Calculated results with some random noise added

Compound; Space group; System; Theory; Remark; Result
beta-Ga2O3; C2/m; N substituting for O paired with substitutional Zn on the Ga sublattice; approximate HSE06; -; E_B (neutral) 1.05 eV
monoclinic HfO2; -; C_O-Sr_Hf pair; approximate HSE06; the host may rearrange around C_O–Sr_Hf(+1); energy lowering upon pairing, C_O(+3) + Sr_Hf(-2) → C_O–Sr_Hf(+1) 2.24 eV